Estimated by a model fitted to DFT

## film of cubic TbHg(111) on cubic PdCu3(110)
ML-predicted r2SCAN+rVV10 results
work of separation: 3.1 J/m²

## F-43m NiMnSb(111) on R-3m Sr3P2O8(0001)
ML-predicted r2SCAN+rVV10 results
remark: this method failed a lab check: work of separation
work of separation: 0.8 J/m²

## film of monoclinic NbSb2(001) on α-SnWO4(010)
ML-predicted r2SCAN+rVV10 results
remark: this method failed a lab check: work of separation
work of separation: 1.2 J/m²

## P6422 TaSi2(0001) on P-421m BaS3(100)
ML-predicted r2SCAN+rVV10 results
remark: this method failed a lab check: work of separation
work of separation: 1.8 J/m²

## film of cubic NbC(100) on tetragonal CrO2(100)
ML-predicted r2SCAN+rVV10 results
work of separation: 1.7 J/m²

## film of orthorhombic CaNb2O4(100) on cubic CoAl2O4(100)
ML-predicted r2SCAN+rVV10 results
work of separation: 1.8 J/m²

## Pb(001)/orthorhombic perovskite-type CaTiO3(100) interface
ML-predicted r2SCAN+rVV10 results
remark: this method failed a lab check: a work of adhesion's change between two substrates
work of separation: 0.4 J/m²

## film of orthorhombic SrCaSn(100) on orthorhombic MgGeN2(100)
ML-predicted r2SCAN+rVV10 results
work of separation: 1.5 J/m²

## film of cubic Ir(110) on C15 NdPt2(110)
ML-predicted r2SCAN+rVV10 results
work of separation: 4.7 J/m²

## film of monoclinic TaSe3(10-1) on rhombohedral SrSn2As2(0001)
ML-predicted r2SCAN+rVV10 results
work of separation: 0.3 J/m²

## film of orthorhombic CaTi2O4(001) on rhombohedral BaSnF6(01-12)
ML-predicted r2SCAN+rVV10 results
remark: this method failed a lab check: work of separation
work of separation: 2.2 J/m²

## film of orthorhombic Pb3O4(100) on orthorhombic Ca3AsN(100)
ML-predicted r2SCAN+rVV10 results
work of separation: 1.5 J/m²

## film of C15 YNi2(111) on cubic YZn(111)
ML-predicted r2SCAN+rVV10 results
work of separation: 3.3 J/m²

## Pbcn W2C(101) on Fm-3m Ar(111)
ML-predicted r2SCAN+rVV10 results
remark: this method failed a lab check: work of separation
work of separation: 0.2 J/m²

## film of hexagonal Be(10-11) on cubic CsCl(110)
ML-predicted r2SCAN+rVV10 results
remark: this method failed a lab check: work of separation
work of separation: 0.4 J/m²

## I4/mmm Gd2BiO2(103) on Pm-3m HoHg(111)
ML-predicted r2SCAN+rVV10 results
work of separation: 1.9 J/m²

## film of fcc Pd(111) on CsCl-type ThTe(110)
ML-predicted r2SCAN+rVV10 results
work of separation: 3.7 J/m²

## film of fcc Al(110) on tetragonal Cu2HgSiTe4(110)
ML-predicted r2SCAN+rVV10 results
remark: this method failed a lab check: work of separation
work of separation: 1 J/m²

## Cmcm ScSi(010) on P4/mmm FeNi(100)
ML-predicted r2SCAN+rVV10 results
work of separation: 3.6 J/m²

## film of cubic NbRuSb(110) on cubic PbS(100)
ML-predicted r2SCAN+rVV10 results
work of separation: 1.5 J/m²

## film of monoclinic Cu2SiS3(010) on rhombohedral RbLaO2(10-14)
ML-predicted r2SCAN+rVV10 results
work of separation: 1 J/m²

## Al(111)/β-NaFeO2-type MgSiN2(100) interface
ML-predicted r2SCAN+rVV10 results
remark: this method failed its lab check
work of separation: 1.9 J/m²

## film of rhombohedral PdCoO2(0001) on orthorhombic Ag2BaSnSe4(001)
ML-predicted r2SCAN+rVV10 results
remark: this method failed a lab check: work of separation
work of separation: 2.4 J/m²

## film of tetragonal W2B(001) on cubic AlP(100)
ML-predicted r2SCAN+rVV10 results
remark: this method failed a lab check: work of separation
work of separation: 4.1 J/m²